{"formula": "Y7Pd2S2", "sg": "I4/mmm, No. 139", "xc": "ML-r²SCAN", "formation energy [eV atom⁻¹]": -1.12}
{"formula": "MgTi3V2Si2O16", "sg": "P21/c, No. 14", "xc": "ML-r2SCANh", "formation energy [eV atom⁻¹]": -3.01}